Machine-learning estimates, not calculations

Crystal & Space group & System & Method & Migration barrier [eV] \\
\hline
Y2O3 & Ia-3 & Se migration by the vacancy mechanism, bixbyite, on O's site, paired with a vacancy of O, charge +2 & surrogate r²SCAN & 2.18 \\
β-Si₃N₄ & P6₃/m & migration of the Ta interstitial, q=+1 & ML-predicted r²SCAN & 0.97 \\
zinc-blende AlAs & F4̄3m & migration of the S interstitial, q=0 & estimated r²SCAN & 1.09 \\
zinc-blende CdTe & F4̄3m & migration of the Ge interstitial, q=+4 & ML-estimated r²SCAN & 1.23 \\
zinc-blende BAs & F4̄3m & migration of the Cr interstitial, q=+1 & ML-predicted HSE06 & 1.47 \\
rhombohedral YOF & R3̄m & migration of the Hf interstitial, q=+2 & surrogate HSE06 & 2.15 \\
zinc-blende ZnS & F4̄3m & v_{S}-mediated As_{S} diffusion, q=+3 & estimated r²SCAN & 1.69 \\
3C-SiC & F4̄3m & v_{Si}-mediated Ti_{Si} diffusion, q=+4 & ML-HSE06 & 5.32 \\